Estimated by a model fitted to DFT

cuprite (Cu₂O), Cl–Be defect pair (Cl_O–Beᵢ) by ML-estimated HSE06 → binding energy (neutral pair from neutral constituents, > 0 is attractive) 1.07 eV
monoclinic HfO₂ (P2₁/c), N–Re defect pair (N_O–Re_Hf) by ML-estimated HSE06 → binding energy (N_O¹⁻ + Re_Hf⁰ ⇌ (N_O–Re_Hf)¹⁻, > 0 is attractive) 0.24 eV
tetragonal ZrO₂ (P4₂/nmc), interstitial Ni diffusion, q = +2 by ML-estimated r2SCAN → migration barrier 2.28 eV
h-BN, C–Sc defect pair (C_B–Sc_B) by surrogate HSE06 → binding energy (neutral pair from neutral constituents, > 0 is attractive) 0.72 eV
α-Al₂O₃ (R3̄c), Fe–Fe defect pair (Fe_Al–Fe_Al) by ML-estimated HSE06 → binding energy (neutral pair from neutral constituents, > 0 is attractive) 0.29 eV
Si3N4 (P63/m), Ta migration by the interstitial mechanism, β-phase, charge +1 by ML-estimated r2SCAN → migration barrier 0.98 eV
ZrSiO4 (I41/amd), interstitial K next to interstitial N by ML-HSE06 (remark: shallow levels aren't counted) → trap level E_t − E_v (4+/3+) 0.3 eV
zinc blende InP, Be–In defect pair (Beᵢ–Inᵢ) by surrogate HSE06 → binding energy (n-type limit, E_F = E_c, > 0 is attractive) 0.75 eV
zinc blende GaP (F4̄3m), interstitial Si diffusion, q = +2 by ML-predicted HSE06 → migration barrier 1.23 eV
4H-SiC (P63mc), Ga on C's site next to Ga on Si's site by estimated HSE06 → binding energy (Ga_C¹⁺ + Ga_Si¹⁻ ⇌ (Ga_C–Ga_Si)⁰, > 0 is attractive) 1.05 eV
wurtzite ZnO (P6₃mc), Nb–vacancy defect pair (Nb_Zn–v_Zn) by ML-predicted HSE06 → binding energy (Nb_Zn³⁺ + v_Zn¹⁻ ⇌ (Nb_Zn–v_Zn)²⁺, > 0 is attractive) 2.22 eV
bulk 2H-MoS₂ (P6₃/mmc), interstitial vanadium diffusion, q = +2 by surrogate r2SCAN → migration barrier 1.42 eV
quartz (SiO₂) (P3₂21), Al–vacancy defect pair (Al_Si–v_Si) by ML-predicted HSE06 (remark: shallow levels aren't counted) → trap level E_t − E_v (2-/3-) 5.5 eV
Si (Fd-3m), Ni migration by the vacancy mechanism, diamond-cubic, on Si's site, paired with a vacancy of Si, charge +1 by ML-estimated HSE06 → migration barrier 1.25 eV
bulk 2H-WS₂ (P6₃/mmc), interstitial Ga diffusion, q = +1 by estimated r2SCAN → migration barrier 1.38 eV
zinc blende SiGe, Cd–H defect pair (Cd_Si–Hᵢ), an ordered alloy by ML-estimated HSE06 → binding energy (Cd_Si¹⁻ + Hᵢ¹⁺ ⇌ (Cd_Si–Hᵢ)⁰, > 0 is attractive) 0.93 eV
wurtzite GaN (P63mc), C on Ga's site next to Lu on Ga's site by surrogate HSE06 → binding energy (C_Ga¹⁺ + Lu_Ga⁰ + e⁻ ⇌ (C_Ga–Lu_Ga)⁰, > 0 is attractive) 0.7 eV
β-Ga2O3 (C2/m), Te on O's site next to interstitial N by ML-estimated HSE06 → binding energy (Te_O⁰ + Nᵢ⁰ ⇌ (Te_O–Nᵢ)⁰, > 0 is attractive) -0.01 eV
zinc blende CdTe (F4̄3m), Al–Ta defect pair (Al_Cd–Ta_Cd) by surrogate HSE06 → binding energy (neutral pair from neutral constituents, > 0 is attractive) -0.21 eV
rutile GeO₂, F–Sc defect pair (F_O–Sc_Ge) by estimated HSE06 → binding energy (F_O¹⁺ + Sc_Ge¹⁻ ⇌ (F_O–Sc_Ge)⁰, > 0 is attractive) 0.83 eV
2H-AlN, Mn–Mn defect pair (Mn_Al–Mn_Al) by ML-estimated HSE06 (remark: shallow levels aren't counted) → trap depth E_c − E_t (1-/2-) 2.54 eV
monoclinic InGaZnO₄ (P2/m), Al–Mg defect pair (Al_In–Mg_Ga), an ordered alloy by estimated HSE06 (remark: shallow levels aren't counted) → donor ionization energy (1+/0) 2.84 eV
wurtzite BeO, Cl–Hf defect pair (Cl_O–Hf_Be) by ML-HSE06 (remark: shallow levels aren't counted) → trap level E_t − E_v (1+/1-) 7.56 eV
zinc blende GaAs (F4̄3m), Ga–I defect pair (Ga_As–I_As) by ML-predicted HSE06 (remark: shallow levels aren't counted) → trap level E_t − E_v (1+/0) 0.26 eV